Properties predicted by machine learning for known or invented materials (not calculations).

formula  symmetry  case  method  remark  result
SrZn2Te3  Immm  -  ML-r2SCAN meta-GGA  -  binding energy of the hole polaron 24.9 meV
intermetallic SrNi₃Zn₂  No. 191  -  ML-r2SCAN meta-GGA  -  interband imaginary permittivity ε″ at 0.5 eV 43.6
Sb₂SiS₆  No. 34  -  ML-r2SCAN+rVV10  -  elastic constant C11 50 GPa
Fe₆Sb₂IrRu₆Rh  No. 38  -  ML-r2SCAN meta-GGA  -  lattice vibrational free energy at 600 K -139 meV per atom
C₇Li₆AgN₅  No. 14  -  ML-r2SCAN+rVV10 shifted to the HSE06 gap  -  birefringence at a wavelength of 589 nm 0.199
Cu3Re3Pt2Rh10Au2  I-4m2  -  ML-r2SCAN meta-GGA  -  position of the lowest plasmon resonance 16.3 eV
BaSrCa₃Bi₃Pd₂₁  No. 63  -  ML-r2SCAN meta-GGA  -  elastic constant C11 155 GPa
K₉B₃Se₂₂S₁₁  No. 11  Sᵢ defect, growth conditions giving the lowest defect formation energy  ML-r2SCAN+rVV10 with HSE06 band edges  further charges may be stable  defect formation energy ΔH_D,q (q = +2, E_F = E_V) 0.54 eV